## Al1 S16 Tl3 V4 in No. 10
ML-HSE06, on the structure from r²SCAN+U results
ε∞ (HSE06): 6.94

## Cu4 Pd3 Ta1 Zn1 in No. 108
ML-r²SCAN, quasi-harmonic to first order results
r²SCAN orientation-averaged coefficient of linear thermal expansion at room temperature: 13.0 10⁻⁶/K

## amorphous Ta62Sr31W7 oxide
ML-r²SCAN with HSE06's shift results
remark: a learned potential made the glass; this method failed a lab check
predicted optical gap E_opt from Tauc extrapolation: 4.71 eV

## Ge7SiS16 in P2
ML-DFT-r2SCAN results
shear modulus of elasticity: 16.7 GPa

## Li2CaTiO4 in P3121
ML-DFT-r2SCAN results
ΔEf: -2.91 eV per atom

## Cl1 H10 Mn19 N1 O4 in No. 9
ML-r²SCAN+rVV10 results
ΔEf: -0.52 eV per atom

## Fe1 Lu3 O7 in No. 113, at a temperature of 300 K
ML-r²SCAN+U results
lattice thermal conductivity κl in the absence of isotopic disorder: 2.53 W/m-K

## C12H10N4O3 in No. 15
ML-r²SCAN+rVV10 results
electron band mass: 6.8 m₀

## Ca3 Mo3 Se8 Tb1 in No. 67
ML-r²SCAN+rVV10 results
remark: without LO-TO splitting
maximum zone-center phonon frequency (no LO-TO splitting): 287 1/cm

## Sr2MgSe3 in C2/c, (10-2) surface
ML-DFT-r2SCAN results
VBM depth below vacuum: 4.77 eV

## Mg5Pb9SnSi9O33 in P-6
ML-r²SCAN+U results
effective hole mass: 5.3 m₀

## Pd3 S8 V2 in No. 55, antisite vanadium on the Pd sublattice, under the most favorable growth conditions for the defect
ML-r²SCAN with HSE06 band edges results
remark: further charges may be stable
defect formation energy E^f for a mid-gap Fermi level: 0.50 eV

## W(110)/ZnGa2O4(001)
ML-r²SCAN+rVV10 results
remark: this method failed a lab check
interface separation energy: 1.68 J/m²

## CaSb2 in P43212, Ca migration by the vacancy mechanism, charge: 2, path: the easiest
ML-HSE06 on a learned potential's paths results
diffusion barrier: 0.69 eV

## Tc dissolved in Cu at 850 K
ML-DFT-r2SCAN results
grain boundary segregation free energy: -0.29 eV

## Os(0001) [P6_3/mmc] contact to SiSe2(110) [Ibam]
ML-r²SCAN+rVV10 with HSE06 band edges results
remark: this method failed a lab check
electron Schottky barrier: 0.68 eV